Estimated by a model fitted to DFT

Calculations on Nb3B2(100)/Al(100) with ML-estimated r²SCAN+rVV10 yield a work of separation W_sep of 4 J/m2.
With ML-estimated r²SCAN+rVV10, we obtain for NbAu2(10-11)/Pt5Se4(001) a work of separation W_sep of 2 J/m2.
With ML-estimated r²SCAN+rVV10, we obtain for BiTaO4(010)/Cr2O3(01-12) a work of separation W_sep of 1.2 J/m2.
With ML-estimated r²SCAN+rVV10, we obtain for the Rh(001)/MnP-structured NiGe(011) interface (remark: this method has passed no lab check, and failed one on pairs that react) a work of separation W_sep of 3.7 J/m2.
With ML-estimated r²SCAN+rVV10, we obtain for Co2MnSn(111)/ZrSi2(010) a work of separation W_sep of 4.4 J/m2.
With ML-estimated r²SCAN+rVV10, we obtain for Fd-3m ZrMo2(100) on Fm-3m TiN(100) a work of separation W_sep of 2.6 J/m2.
Calculations on V3B2(201)/Ag2SO4(011) with ML-estimated r²SCAN+rVV10 (remark: this method failed a lab check: work of separation) yield a work of separation W_sep of 2.1 J/m2.
With ML-estimated r²SCAN+rVV10, we obtain for MnPd(001)/PbZrO3(001) (remark: this method failed a lab check: work of separation) a work of separation W_sep of 1.6 J/m2.